## amorphous Sb21S21Se46Te12
ML-r²SCAN results
remark: a learned potential made the glass
ε(0): 20.2

## amorphous Cr56Sr44 oxide
ML-r²SCAN results
remark: a learned potential made the glass
ε(0): 11.9

## non-crystalline tin silicon indium germanium oxide (Sn0.4Si0.28In0.25Ge0.07O1.875)
ML-r²SCAN results
remark: a learned potential made the glass
ε(0): 11.1

## amorphous Ta30C38N14H18 at 2.905 g/cm³
ML-r²SCAN results
remark: a learned potential made the glass
ε(0): 14.5

## non-crystalline Ti-La-O (cation ratio Ti:La = 91:9)
ML-r²SCAN results
remark: a learned potential made the glass
ε(0): 32.0

## non-crystalline niobium titanium silicon germanium oxide (Nb0.62Ti0.16Si0.15Ge0.07O2.31)
ML-r²SCAN results
remark: a learned potential made the glass
ε(0): 17.7

## non-crystalline gallium silicon indium oxide (Ga0.68Si0.26In0.06O1.63)
ML-r²SCAN results
remark: a learned potential made the glass
ε(0): 9.1

## non-crystalline Ga-Se-As-In (32 at.% Se, 26 at.% As and 6 at.% In, balance Ga)
ML-r²SCAN results
remark: a learned potential made the glass
ε(0): 15.2